Output of a DFT surrogate (not simulated directly)

With ML-r2SCAN meta-GGA, we obtain for the Ta host with O solute at T = 550 K an intergranular segregation free energy of -1.39 eV.
With ML-r2SCAN meta-GGA, we obtain for the Pt host with Re solute at T = 450 K an intergranular segregation free energy of -0.02 eV.
Calculations on the Al host with As solute at T = 450 K with ML-r2SCAN meta-GGA yield an intergranular segregation free energy of -0.50 eV.
With ML-r2SCAN meta-GGA, we obtain for the Ta host with Ca solute at T = 400 K an intergranular segregation free energy of -1.19 eV.
Calculations on the Al host with Nb solute at T = 450 K with ML-r2SCAN meta-GGA yield an intergranular segregation free energy of -0.39 eV.
Calculations on the Ir host with Pt solute at T = 800 K with ML-r2SCAN meta-GGA yield an intergranular segregation free energy of -0.31 eV.
With ML-r2SCAN meta-GGA, we obtain for the Au host with O solute at T = 800 K an intergranular segregation free energy of -0.35 eV.
Calculations on Nb in Ru at 750 K with ML-r2SCAN meta-GGA yield an intergranular segregation free energy of -0.32 eV.
Calculations on Nb in W at 800 K with ML-r2SCAN meta-GGA yield an intergranular segregation free energy of -0.30 eV.
Calculations on the Mo host with Mn solute at T = 850 K with ML-r2SCAN meta-GGA yield an intergranular segregation free energy of -0.37 eV.
Calculations on the Mo host with B solute at T = 900 K with ML-r2SCAN meta-GGA yield an intergranular segregation free energy of -2.89 eV.
Calculations on Sr in Ti at 600 K with ML-r2SCAN meta-GGA yield an intergranular segregation free energy of -0.49 eV.